Output of a DFT surrogate for materials that may not exist

1. Sr4La2Sn3Au6 [C2/m]: ML-r2SCAN meta-GGA highest plasma frequency 3.25 eV
2. Ca2Pd2Bi [Fdd2]: ML-r2SCAN meta-GGA highest plasma frequency 2.74 eV
3. Ba2P3 [Pnna]: ML-r2SCAN meta-GGA highest plasma frequency 3.13 eV
4. TiTeS [C2/m]: ML-r2SCAN+rVV10 highest plasma frequency 2.24 eV
5. Nb5Si2P [I4/mcm]: ML-r2SCAN meta-GGA highest plasma frequency 4.76 eV
6. La10Zn12Sn2Ir3Au3 [P-6]: ML-r2SCAN meta-GGA highest plasma frequency 3.25 eV
7. USc2As [Cmcm]: ML-r2SCAN meta-GGA highest plasma frequency 2.07 eV
8. CaTePdPb2S [Pnma]: ML-r2SCAN+rVV10 highest plasma frequency 1.68 eV